Tl2AlIn6Cl18 [R-3] was studied in ML-r2SCAN meta-GGA, where its hole effective mass in the ab plane equals 9.9 m_e.
Zn3InAs4 [I-42m] was studied in ML-r2SCAN+rVV10, where its atomic volume equals 23.1 Å^3/atom.
the V-Cr-Ir-Pd compound VCrIr9Pd [No. 148] was studied in ML-r2SCAN meta-GGA, where its ε_2 at 1 eV excluding the intraband (Drude) term equals 76.
Ge4PdPt [No. 139] was studied in ML-r2SCAN meta-GGA, where its C_abs/V of a small sphere in water (700–1350 nm) equals 3.89 μm²/μm³.
Within ML-r2SCAN meta-GGA, the Y-Ru-In compound Y5Ru4In [No. 123] is found to have a mean sound velocity v_m of 2.67 km/s.
Within ML-r2SCAN meta-GGA, samarium palladium germanide (SmPdGe) [No. 62] is found to have a Debye temperature T_D of 281 K.
magnesium protactinium phosphide (Mg2PaP3) [No. 12] was studied in ML-r2SCAN with spin–orbit coupling, where its energy separation of the spin-split valence bands equals 0.00 meV.
Within ML-r2SCAN meta-GGA, the Ca-La-Al compound CaLaAl4 [No. 216] is found to have a reflectance at a wavelength of 450 nm of 59.7 %.
Hf3Pa9Ag4S24 [P-31m] was studied in ML-r2SCAN meta-GGA, where its speed of longitudinal sound waves equals 3.70 km/s.
Within ML-r2SCAN+rVV10, the Sn (110)/AlSb (100) interface is found to have a shortest film–substrate distance of 2.72 Å.
Fe4GeSe8 [No. 119] was studied in ML-r2SCAN meta-GGA, where its elastic stiffness constant C13 equals 22 GPa.
CaAgGa3 [I4mm] was studied in ML-r2SCAN meta-GGA, where its bulk modulus of elasticity equals 66 GPa.
Within ML-r2SCAN shifted to the HSE06 gap, AgAsS6Sn2 [No. 15] is found to have an estimated optical absorption onset relative to E_g of 0.287 eV.
the ThGe (100)/Sb (0001) interface was studied in ML-r2SCAN+rVV10, where its work function of ThGe minus that of Sb equals -0.40 eV.
GeLaRbSe4 [No. 4] was studied in ML-r2SCAN+rVV10, where its estimated minimum direct band gap equals 2.14 eV.
Mg16TcAs7N24 [P1] was studied in ML-r2SCAN meta-GGA, where its net spin moment equals 0.030 μ_B/atom.